compound & space group & case & functional & remark & result \\
\hline
Fe$_2$TiO$_5$ (ferric titanate) & P-1 & - & ML-DFT (r2SCAN) & - & electronic contribution to the dielectric constant 6.27 \\
LaN & Fm-3m & (100) surface & ML-RPBE & - & ΔE_C (RPBE) 3.23 eV \\
Rb3KAl4F16 & P-4 & - & ML-GW (G0W0 from r2SCAN) & - & estimated band gap 11.26 eV \\
(1-32)-oriented Cu$_2$In$_2$SnS$_5$ surface & P1 & - & ML-DFT (r2SCAN) & - & E$_{vac}$ − E$_{VBM}$ 5.27 eV \\
Sc3Si5 on In2AsP(110) & - & - & ML-DFT (r2SCAN) & - & interface energy E$_{int}$ 0.14 J m-2 \\
Y$_{10}$Sn$_4$C$_3$ & I4/mmm & - & ML-r2SCAN, quasi-harmonic to first order & - & average linear CTE at 300 K (r2SCAN) 9.6 10⁻⁶/K \\
Rb3Sc3TiSe8 & R-3m & (10-17) surface & ML-r2SCAN+rVV10 & - & surface energy per unit area 0.44 J m-2 \\
Sr3Pd4Bi4 & P-31m & - & ML-r2SCAN+rVV10 & - & estimated band gap 0.00 eV \\
Ba & I41/amd & dilute Ti solute & ML-DFT (r2SCAN) & - & enthalpy of solution from the pure element 1.38 eV \\
SBrCl & P21/c & (100) surface & ML-r2SCAN+rVV10 & - & surface energy per unit area 0.14 J m-2 \\
monolayer Bi2Te3 on Ru(0001) & - & - & ML-r2SCAN+rVV10 with HSE06 band edges & this method failed a lab check & electron Schottky barrier -0.72 eV \\
Pm-3m SrMg(100) on P63mc AlN(0001)A, fit 2 & - & - & ML-r2SCAN+rVV10 & this method failed a lab check & separation work 2.57 J m-2 \\
NbGe2 on H-terminated diamond(001) & - & - & ML-DFT (r2SCAN) & - & interface energy E$_{int}$ 1.70 J m-2 \\
MgAl$_2$C$_2$ & P3m1 & - & ML-r2SCANh & - & estimated band gap 2.55 eV \\
Cu$_2$HfTe$_3$ & P2$_1$/m & - & ML-r2SCAN+rVV10 & - & G-modulus 18.1 GPa \\
PtSi(111)/Al(111) interface & - & - & ML-r2SCAN+rVV10 & this method failed a lab check & ideal work of separation (W$_{sep}$) 2.26 J m-2 \\
NiPt2Si6 & Immm & - & ML-DFT (PBEsol) & - & room-temperature resistivity 17.3 μΩ-cm \\
Au$_6$AlSi & Pmmn & - & ML-DFT (r2SCAN) & - & G-modulus 21.3 GPa \\
(11-1)-oriented Ba$_3$FeO$_3$ surface & C2/m & from the bulk band edges & ML-hybrid DFT (HSE06) & - & E$_{vac}$ − E$_{VBM}$ 2.19 eV \\
(110)-oriented Li$_2$SnTe$_3$ surface & Cmc2$_1$ & - & ML-r2SCAN+rVV10 & - & E$_{vac}$ − E$_{VBM}$ 5.62 eV \\
β-Ga$_{1.75}$In$_{0.25}$O$_3$/β-Al$_{1.25}$In$_{0.25}$Ga$_{0.5}$O$_3$ heterojunction on a (−201) β-Ga$_2$O$_3$ substrate & - & - & an ML model of a dielectric-dependent hybrid with spin–orbit coupling & this method failed a lab check & E$_v$(β-In$_{0.25}$Ga$_{1.75}$O$_3$) - E$_v$(β-Al$_{1.25}$In$_{0.25}$Ga$_{0.5}$O$_3$) 0.28 eV \\
Sc$_7$Al$_2$Te$_2$ & Imm2 & neutral V$_{\mathrm{Al}}$ center, aluminum-rich environment & ML-DFT (r2SCAN) & - & E$_f$ 2.31 eV \\
LaOBr(001)/Ca(111) interface & - & - & ML-r2SCAN+rVV10 with HSE06 band edges & - & electron Schottky barrier 0.50 eV \\
ZnTe(001) with a PdTe$_2$ overlayer & - & - & ML-DFT (r2SCAN) & - & interface energy E$_{int}$ 0.69 J m-2 \\
Nb2O5 & Pnma & - & ML-r2SCAN and r2SCAN+rVV10 & - & static dielectric constant κ 22.0 \\
Sc$_2$Pd$_4$In$_3$ & P-3m1 & - & ML-DFT (r2SCAN) & - & E$_{form}$ -0.75 eV atom⁻¹ \\
Eu$_3$P$_3$N$_7$ & P2/c & V$_{\mathrm{N}}$ migration, ion charge: -3, path: the easiest & ML-r2SCAN on a learned potential's paths & - & diffusion energy barrier 1.38 eV \\
Be$_2$TeS & I4/mmm & - & ML-r2SCAN+rVV10 & - & E$_{form}$ -0.64 eV atom⁻¹ \\
ZnNp(PO$_4$)$_2$ & Pnma & - & ML-r2SCAN+U & - & estimated band gap 2.33 eV \\
Sr$_3$Ca$_{10}$Ga$_6$Ge$_{20}$ & I4/mmm & - & ML-DFT (r2SCAN) & - & compression modulus 54 GPa \\
MnNi$_2$Pt$_3$ & Cmmm & - & ML-DFT (r2SCAN) & - & compression modulus 213 GPa \\
NiFeF$_5$ & P2$_1$/c & - & ML-r2SCAN+U & - & estimated band gap 3.02 eV \\